rhombohedral Cs₅CaTc₂H₁₈F₃ [R3̄m, No. 166] / ML-r2SCAN meta-GGA / electronic contribution to the dielectric constant from r2SCAN: 2.71
tetragonal TlIn₇As₈S₃₂ [I4̄, No. 82] / ML-r2SCAN meta-GGA / electronic contribution to the dielectric constant from r2SCAN: 5.76
orthorhombic Sr₃TeO₄I₂ [Amm2, No. 38] / ML-r2SCAN meta-GGA / optical dielectric constant: 3.74
TaGa2SbO8 [C2/m] / ML-r2SCAN meta-GGA / optical dielectric constant: 4.28
tetragonal ScGa₂N₃ [P4₂/m, No. 84] / ML-HSE06 hybrid DFT / optical dielectric constant: 5.29
monoclinic Ca₂ZrAlSnRhO₉ [C2, No. 5] / ML-r2SCAN meta-GGA / electronic contribution to the dielectric constant from r2SCAN: 4.05
orthorhombic K₃VSe₄ [Pnma, No. 62] / ML-HSE06 hybrid DFT / optical dielectric constant: 4.46
Mg3ZnHg2As12 [C2] / ML-r²SCAN and HSE06 / optical dielectric constant: 10.6
monoclinic Nd₂S₂(S₂) [C2/m, No. 12] / ML-HSE06 hybrid DFT / optical dielectric constant: 6.02
cubic Ni₃Bi₄O₆F₆ [I4̄3m, No. 217] / ML-HSE06 hybrid DFT / optical dielectric constant: 3.92
rhombohedral Cs₂Zr(ClO₃)₆ [R3̄, No. 148] / ML-HSE06 hybrid DFT / optical dielectric constant: 2.54
monoclinic KCeSiSe₄ [P2₁, No. 4] / ML-HSE06 hybrid DFT / optical dielectric constant: 4.64